Estimates for ideal, clean interfaces

Calculations on a cubic HoTl (111)/cubic CoSi₂ (111) stack with estimated r2SCAN+rVV10 yield an ideal work of separation (W_sep) of 2.59 J/m^2. With estimated r2SCAN+rVV10, we obtain for Fd-3m YPt2(111) on P63/mmc Nb2AlC(0001) an ideal work of separation (W_sep) of 4.97 J/m^2. With estimated r2SCAN+rVV10, we obtain for Cmcm ZrGe2(001) on P63/mmc V2GaC(0001) an ideal work of separation (W_sep) of 3.94 J/m^2. With estimated r2SCAN+rVV10, we obtain for a L12 ScRh₃ (110)/tetragonal Mo₅Si₃ (110) stack an ideal work of separation (W_sep) of 4.66 J/m^2.